Estimated by a model fitted to DFT

estimated r2SCAN+rVV10 gives cubic La (111) deposited on 6H SiC (10-10) (remark: this method failed a lab check: work of separation) a work of separation of 3.5 J/m2.
estimated r2SCAN+rVV10 gives B2 TiRe (100) deposited on orthorhombic Sr2Ge (100) (remark: this method failed a lab check: work of separation) a work of separation of 2.1 J/m2.
estimated r2SCAN+rVV10 predicts that cubic Co2MnSi (111) deposited on orthorhombic Nb3B4 (001) has a work of separation of 4.9 J/m2.
estimated r2SCAN+rVV10 gives Cr(110) on LiGaO2(010) (β-NaFeO2 structure) (remark: this method failed a lab check: a work of adhesion's change between two substrates) a work of separation of 2.2 J/m2.
estimated r2SCAN+rVV10 gives wurtzite CuI (11-20) deposited on tetragonal HfO2 (001) a work of separation of 0.3 J/m2.
estimated r2SCAN+rVV10 gives tetragonal XeF2 (101) deposited on trigonal ZrS2 (0001) a work of separation of 0.2 J/m2.
estimated r2SCAN+rVV10 predicts that Pm-3m Ni3Si(111) on P-3m1 La2O2S(0001) (remark: this method failed a lab check: work of separation) has a work of separation of 1.4 J/m2.
estimated r2SCAN+rVV10 predicts that L12 HfIr3 (100) deposited on cubic FeSi (100) (remark: this method failed a lab check: work of separation) has a work of separation of 5.2 J/m2.
estimated r2SCAN+rVV10 predicts that tetragonal MoO2 (001) deposited on cubic Rb2TeCl6 (100) (remark: this method failed a lab check: work of separation) has a work of separation of 0.5 J/m2.
estimated r2SCAN+rVV10 predicts that L12 VRh3 (100) deposited on antifluorite Rh2P (110) has a work of separation of 4.6 J/m2.
estimated r2SCAN+rVV10 predicts that P213 RhSi(110) on Im-3m Ta(110) has a work of separation of 4.4 J/m2.
estimated r2SCAN+rVV10 gives P63mc Ru7B3(0001) on P4/mmm TiAl(101) a work of separation of 5.4 J/m2.
estimated r2SCAN+rVV10 gives R-3m CuGaO2(11-20) on P-6c2 BaTiSi3O9(0001) a work of separation of 1.3 J/m2.
estimated r2SCAN+rVV10 predicts that tetragonal HfH2 (101) deposited on antifluorite K2Te (110) (remark: this method failed a lab check: work of separation) has a work of separation of 0.5 J/m2.
estimated r2SCAN+rVV10 predicts that NiAl (110) on LiCl (001) (remark: this method failed a lab check: a work of adhesion's change between two substrates) has a work of separation of 0.3 J/m2.
estimated r2SCAN+rVV10 predicts that tetragonal WSi2 (110) deposited on C15 LuIr2 (100) has a work of separation of 3.9 J/m2.
estimated r2SCAN+rVV10 gives Fm-3m Au(111) on P63/mmc PtSb(10-11) a work of separation of 1.9 J/m2.
estimated r2SCAN+rVV10 predicts that P63/mmc ZrNi3(0001) on Fd-3m TiW(111) [bcc (111)] has a work of separation of 4.1 J/m2.
estimated r2SCAN+rVV10 predicts that orthorhombic Ir2Si (001) deposited on hexagonal NbSi2 (10-11) has a work of separation of 4 J/m2.
estimated r2SCAN+rVV10 predicts that α-Ti2Se (010) deposited on orthorhombic MoP2 (010) has a work of separation of 2.4 J/m2.
estimated r2SCAN+rVV10 predicts that orthorhombic MoO3 (100) deposited on cubic GaP (100) has a work of separation of 0.8 J/m2.
estimated r2SCAN+rVV10 predicts that cubic YH2 (111) deposited on hexagonal CaAgAs (0001) (remark: this method failed a lab check: work of separation) has a work of separation of 0.7 J/m2.
estimated r2SCAN+rVV10 predicts that hexagonal Ti2InN (0001) deposited on rhombohedral CsICl2 (10-11) (remark: this method failed a lab check: work of separation) has a work of separation of 2.6 J/m2.
estimated r2SCAN+rVV10 predicts that P63/mmc PtSb(10-10) on P63/mmc V2AlC(0001) has a work of separation of 3.2 J/m2.
estimated r2SCAN+rVV10 predicts that β-Ta2N (0001) deposited on hexagonal Re (10-11) has a work of separation of 6.6 J/m2.
estimated r2SCAN+rVV10 gives P63/mcm Hf5Si3(0001) on P-6m2 WC(10-10) a work of separation of 3.8 J/m2.
estimated r2SCAN+rVV10 predicts that Li (110) on PdSi (011) (remark: this method has passed no lab check, and failed one on pairs that react) has a work of separation of 2.3 J/m2.
estimated r2SCAN+rVV10 gives cubic HoTl (100) deposited on cubic ScAl3 (100) a work of separation of 2.5 J/m2.
estimated r2SCAN+rVV10 gives tetragonal Bi2O2Se (101) deposited on hexagonal ZnS (10-10) a work of separation of 0.6 J/m2.
estimated r2SCAN+rVV10 predicts that Ca (001) on Pd2Si (0001) (remark: this method has passed no lab check, and failed one on pairs that react) has a work of separation of 2.4 J/m2.
estimated r2SCAN+rVV10 predicts that α2-Ti3Al (10-10) deposited on TiSi2 (010) (Cmcm) has a work of separation of 4 J/m2.
estimated r2SCAN+rVV10 gives Ce (111) on W-ended W2B (001) (remark: this method has passed no lab check, and failed one on pairs that react) a work of separation of 3.9 J/m2.